Surrogate-model predictions for possibly hypothetical materials (not first-principles results):

With ML-r2SCAN meta-GGA, we obtain for tetragonal CuAlSn$_{2}$ [I4/mmm] a formation energy from the elements of 0.16 eV per atom. Calculations on orthorhombic Cd$_{9}$Te$_{7}$Se$_{2}$ [Cmc2$_{1}$] with ML-r²SCAN+rVV10 yield a formation energy from the elements of -0.55 eV per atom. With ML-r2SCAN meta-GGA, we obtain for monoclinic C$_{15}$H$_{13}$F [Cc] a formation energy from the elements of -0.08 eV per atom. With ML-r²SCAN+rVV10, we obtain for monoclinic C$_{4}$H$_{16}$Cl$_{2}$N$_{2}$O$_{10}$ [P2$_{1}$/c] a formation energy from the elements of -0.55 eV per atom. Calculations on orthorhombic GeSbSe$_{2}$ [Pnma] with ML-r2SCAN meta-GGA yield a formation energy from the elements of -0.17 eV per atom. Calculations on monoclinic Ca$_{2}$Ga(CN$_{2}$)$_{2}$N [P2$_{1}$] with ML-r2SCAN meta-GGA yield a formation energy from the elements of -0.79 eV per atom. Calculations on orthorhombic Li$_{3}$MgZnI$_{7}$ [Pca2$_{1}$] with ML-r²SCAN+rVV10 yield a formation energy from the elements of -1.15 eV per atom. With ML-r2SCAN meta-GGA, we obtain for orthorhombic Cr$_{5}$Rh$_{5}$Se$_{12}$ [Pmm2] a formation energy from the elements of -0.62 eV per atom.